formula; space group; system; theory; remark; result
bcc Cr(110)/monoclinic Nb6C5(11-1); -; -; ML-r2SCAN+rVV10; this method failed a lab check; work of separation 3.68 J/m²
amorphous As84Y13Al3 oxynitride with 23% N; -; -; ML-r²SCAN; a learned potential made the glass; formation energy -1.74 eV/atom
Ni15Ge2O19; P-31m; (10-10) surface; ML-r²SCAN; -; ionization potential 5.19 eV
amorphous Ge33Sb10Te57; -; -; ML-HSE06; a learned potential made the glass; predicted gap without tail states 1.20 eV
two-layer La2SnI2 slab; -; -; ML-r2SCAN+rVV10; this method failed a lab check; work of separation 0.203 J/m²
AlZnFe2Ni2PdAu; F-43m; -; ML-r2SCAN, quasi-harmonic to first order; -; mean linear thermal expansion at 300 K by r2SCAN 13.8 10⁻⁶/K
Ge3Bi8BPt9Rh3; Cm; -; ML-r²SCAN; -; shear modulus 33.9 GPa
BiScxIn1−xO3 (x = 0.5)–LaScxLu1−xO3 (x = 0.25) heterointerface (substrate: BiScO3(001)); -; -; an ML model of a dielectric-dependent hybrid + spin-orbit coupling; this method failed a lab check; hole barrier from the first layer into the second 0.40 eV
amorphous As21Sb8Te58Se13; -; -; ML-r²SCAN; a learned potential made the glass; static dielectric constant 29.5
ScRh in contact with Si(001), with segregated Ag; -; -; ML-r²SCAN; -; interface energy 0.58 J/m²
RbSb6AtPtO15; P41212; -; ML-r²SCAN; without LO-TO splitting; highest zone-center phonon 788 cm-1
K(110) on LaGaO3(120) (orthorhombic perovskite structure); -; -; ML-r2SCAN+rVV10; this method failed a lab check; work of separation 0.78 J/m²